amorphous SiTaOxNy (Si:Ta = 52:48, O:N = 81:19); ML-DFT-HSE06 (remark: a learned potential made the glass); estimated band gap (tail states included): 3.62 eV